Properties predicted by machine learning for real and hypothetical materials (not calculations):

## Al2SiS in I-42d
ML-G0W0 with spin-orbit coupling results
predicted electronic band gap: 2.05 eV

## Rb2SrCeO4 in P2/m, monoclinic
ML-HSE06 results
predicted electronic band gap: 3.96 eV

## C11H16O2S5 in P21, monoclinic
ML-HSE06 results
predicted electronic band gap: 3.44 eV

## Lu2MgZrO6 in P21/c
ML-HSE06 results
predicted electronic band gap: 6.29 eV

## FeSi14H12 in P3, trigonal
ML-HSE06 results
predicted electronic band gap: 2.00 eV

## MgCl2 in P42/mnm, tetragonal
ML-HSE06 results
predicted electronic band gap: 6.53 eV

## Ga2Sn2O5 in C2/m, monoclinic
an ML model of an optimally tuned hybrid with spin-orbit coupling results
predicted electronic band gap: 3.06 eV

## cubic perovskite KMgH3
ML-DD-r²SCANH with spin-orbit coupling results
predicted electronic band gap: 5.09 eV

## AgZn3InS5 in P21, monoclinic
ML-HSE06 results
predicted electronic band gap: 2.43 eV

## C7H11NO4 in P21, monoclinic
ML-QSGW results
predicted electronic band gap: 9.19 eV

## Ca3Ti2Al2O10 in P-1, triclinic
ML-HSE06 results
predicted electronic band gap: 4.22 eV

## triclinic CaSi2O5
ML-DD-r²SCANH with spin-orbit coupling results
predicted electronic band gap: 8.91 eV

## La3Sc3In2S12 in Cmc21, orthorhombic
ML-HSE06 results
predicted electronic band gap: 2.56 eV

## GaAlAsP in I212121, orthorhombic
ML-HSE06 results
predicted electronic band gap: 2.05 eV

## BaMgTeO4·6H2O in Pmn21, orthorhombic
ML-HSE06 results
predicted electronic band gap: 5.75 eV

## ZrCoIrSi2 in I-4m2, tetragonal
ML-HSE06 results
predicted electronic band gap: 0.00 eV